Estimates, from a fitted model

# ML-estimated work function [electronvolts]; ML-estimated formation enthalpy [eV/atom]
Ag0.1Cu1.91Zn1.03Sn0.98Se4: 5.4, -0.49
NiAuSeBrI2: 5.1, -0.24
Hg3Se2: 4.9, -0.17
LiBi0.2Sb0.8Te2: 4.8, -0.51
CaCd2Cl6: 5.2, -1.8
hexagonal Mn0.7Li0.3 [P6_3/mmc, No. 194]: 3.2, -0.03
Sr2SiTe2O2: 4.1, -2.3
SrC10: 3.5, -0.04
Sb0.22Ir0.78: 5.1, -0.04
Zn1.6Sn0.4N2: 4.6, -0.09
Ti0.2Nb0.8: 4.0, -0.05
Sr3GdGaAs4: 3.4, -1.2
SrTeWS2: 4.0, -1.2
RuGe12: 4.7, -0.03
Na4Si16.8Ge7.2: 4.1, -0.04
Ta3Te4: 4.4, -0.42
LaTeBr: 4.4, -2.0
Ce3C2S2O8: 3.5, -2.6